Values estimated by a neural network for materials that may not exist

## BaCu2Lu3 (Cmcm)
ML-r2SCAN meta-GGA results
predicted energy gap: 0.00 eV

## Ag3NbTe4 (I-42m)
ML-r2SCAN meta-GGA results
predicted energy gap: 0.78 eV

## Ca2Mg3Al6Cr4O20 (R-3c)
ML-r2SCAN meta-GGA results
predicted energy gap: 2.92 eV

## KCo2Sb2 (I4/mmm)
ML-r2SCAN meta-GGA results
predicted energy gap: 0.00 eV